BaTiO3/LaGa0.25Sc0.75O3 on BaSnO3(001) was studied in an ML model of a dielectric-dependent hybrid with spin–orbit coupling (remark: this method failed a lab check), where its valence band offset (BaTiO3 relative to LaGa0.25Sc0.75O3) equals 0.35 eV.
Tl2Si4O9 (space group P63/m) was studied in ML-r²SCAN+rVV10, where its CBM effective mass equals 0.70 mₑ.
Within ML-r²SCAN+rVV10 with HSE06 band edges, substitutional carbon on the arsenic site in arsenious sulfide (space group P21/c) (remark: further charges may be stable) is found to have a transition level ε(0/−) measured from the VBM of 1.04 eV.
the K impurity in Ni at T = 850 K was studied in ML-r2SCAN, where its GB segregation free energy equals -1.97 eV.